Machine-learning estimates, not calculations

## CsCl-type VTc (111)/hexagonal Ru7B3 (0001) junction
ML-predicted r2SCAN+rVV10 results
interfacial work of separation: 5.54 J/m^2

## orthorhombic CrB (021)/CrB-type TaB (001) junction
ML-predicted r2SCAN+rVV10 results
interfacial work of separation: 5.41 J/m^2

## trigonal La2O2S (01-11)/wurtzite-stannite Cu2MgSiS4 (010) junction
ML-predicted r2SCAN+rVV10 results
interfacial work of separation: 0.45 J/m^2

## tetragonal BaTiO3 (100)/orthorhombic BaMgF4 (010) junction
ML-predicted r2SCAN+rVV10 results
interfacial work of separation: 1.07 J/m^2

## tetragonal CdZnTe2 (001) [zincblende (100)]/TiO2 (100) (P42/mnm) junction
ML-predicted r2SCAN+rVV10 results
interfacial work of separation: 0.42 J/m^2

## cubic ScSb (100)/matlockite-type PbBrF (001) junction
ML-predicted r2SCAN+rVV10 results
remark: this method failed a lab check: work of separation
interfacial work of separation: 0.63 J/m^2

## cubic Ir (111)/tetragonal Sr3SiO5 (110) junction
ML-predicted r2SCAN+rVV10 results
remark: this method failed a lab check: work of separation
interfacial work of separation: 1.25 J/m^2

## P4/mmm TiAl(101) on P4/mcc NbTe4(100)
ML-predicted r2SCAN+rVV10 results
interfacial work of separation: 1.31 J/m^2

## A15 Cr3Si (100)/bct In (110) junction
ML-predicted r2SCAN+rVV10 results
interfacial work of separation: 2.51 J/m^2

## Zr (0001) bonded to molybdenum disilicide-type MoSi2 (001)
ML-predicted r2SCAN+rVV10 results
remark: this method has passed no lab check, and failed one on pairs that react
interfacial work of separation: 4.22 J/m^2

## tetragonal CoPt (001)/orthorhombic RuAs2 (101) junction
ML-predicted r2SCAN+rVV10 results
remark: this method failed a lab check: work of separation
interfacial work of separation: 3.3 J/m^2

## P63/mcm Y5Ge3(0001) on Fm-3m SrCl2(111)
ML-predicted r2SCAN+rVV10 results
remark: this method failed a lab check: work of separation
interfacial work of separation: 0.81 J/m^2

## tetragonal In2S3 (001)/tetragonal AgTcO4 (001) junction
ML-predicted r2SCAN+rVV10 results
interfacial work of separation: 0.57 J/m^2

## inverse perovskite Ti3InN (111)/trigonal La2O3 (0001) junction
ML-predicted r2SCAN+rVV10 results
remark: this method failed a lab check: work of separation
interfacial work of separation: 1.84 J/m^2

## hexagonal Cr2AlC (0001)/monoclinic HfTe3 (001) junction
ML-predicted r2SCAN+rVV10 results
interfacial work of separation: 2.05 J/m^2

## hexagonal NbN (10-10)/trigonal SrZn2As2 (0001) junction
ML-predicted r2SCAN+rVV10 results
remark: this method failed a lab check: work of separation
interfacial work of separation: 0.78 J/m^2